Surrogate-model predictions

- Pm-3m VTc(111) on I4/mmm Bi2O2Se(103): estimated r²SCAN+rVV10 (remark: this method failed a lab check: work of separation) work of separation per unit area 2.6 J m⁻²